* AsPtS (No. 29): ML-r²SCAN shear modulus 47.1 GPa
* Hg3PuO2F6 (Cmmm): ML-r²SCAN+rVV10 bulk elastic modulus 70 GPa
* Bi$_{4}$Hg$_{2}$S$_{4}$Se$_{3}$Te (No. 2): ML-r²SCANh ε(0) 61.2
* La3MgTe2 (C2/c): ML-r²SCAN+rVV10 free-carrier plasma frequency 2.00 eV